LiPtTe4 [P2/m] | ML-DFT (r2SCAN) | modulus of rigidity: 18.5 GPa
Ti2Hg2N [I4mm] | ML-DFT (r2SCAN) | modulus of rigidity: 50 GPa
YMgAlS4 [Imma] | ML-DFT (r2SCAN) | modulus of rigidity: 35.7 GPa
CaSc3Ag3Sn2S9 [P-1] | ML-DFT (r2SCAN) | modulus of rigidity: 26.9 GPa